Surrogate-model predictions

According to estimated r2SCAN+rVV10, an Y2C3(100)/MgS(100) junction (remark: this method failed a lab check: work of separation) has a work of separation of 1 J/m².